formula; space group; theory; spin splitting Δ_CB [meV]
SrCa₃Lu₈O₁₆; Pmn2₁; ML-r²SCAN+SOC; 0.0
KNaHfS₃; C2/m; ML-r²SCAN+SOC; 0.0
MgGa₂IrO₆; C2/c; ML-r²SCAN+SOC; 0.0
GeSn₂F₆; C2/c; ML-r²SCAN+SOC; 0.0